Machine-learning estimates, not calculations

{"compound": "fcc Co(111)/L12 Ni3Si(111) interface", "method": "ML-estimated r2SCAN+rVV10", "work of separation [J/m²]": 4.9}